Formula, Space group, Theory, Shear modulus G [GPa]
La2PdCu3Ge4, P-4m2, ML-DFT-r2SCAN, 46.4